Estimated by a model fitted to DFT

Crystal & Space group & Case & Functional & Result \\
\hline
silicon & - & C on Si's site next to interstitial K & estimated HSE06 & binding energy (positive if they attract) (between neutral defects) -0.21 eV \\
wurtzite ZnO & - & Ag occupying one Zn site directly beside As on the O sublattice & ML-HSE06 & binding energy with pair and constituents neutral 1.24 eV \\
rhombohedral perovskite LaAlO3 & - & C on O's site next to Ti on La's site & ML-estimated HSE06 & fixed-charge binding energy (q = +5) 1.15 eV \\
cubic Y2O3 & Ia-3 & Sr on Y's site next to interstitial O & ML-estimated HSE06 & binding energy for Sr_Y(-1) + O_i(0) → Sr_Y–O_i(-1) 0.26 eV \\
hexagonal La2O3 & P-3m1 & Zr_La-H_i pair & ML-HSE06 & binding energy, neutral complex from neutral partners 3.49 eV \\
tetragonal rutile SnO2 & - & complex of a Ta_Sn substitution and a copper atom at an interstitial site & ML-predicted HSE06 & fixed-charge binding energy for Ta_Sn(+1) + Cu_i(+2) → Ta_Sn–Cu_i(+3) -0.63 eV \\
wurtzite GaN & - & As on N's site next to Cu on Ga's site & ML-HSE06 & binding energy (positive if they attract) (As_N(+1) + Cu_Ga(0) + 2 h⁺ → As_N–Cu_Ga(+3)) 2.07 eV \\
rock-salt MgO & - & Sc_Mg-H_i pair & surrogate HSE06 & binding energy evaluated at the valence band's top -0.45 eV \\